In₀.₈₁₂₅Ga₀.₁₈₇₅As₀.₃₇₅P₀.₆₂₅/AlGaAs (56.25% Al) heterojunction on a (110) GaAs substrate by ML-HSE06 + spin-orbit coupling (remark: this method failed a lab check) => ΔE_c (Al₀.₅₆₂₅Ga₀.₄₃₇₅As relative to In₀.₈₁₂₅Ga₀.₁₈₇₅As₀.₃₇₅P₀.₆₂₅) 0.6 eV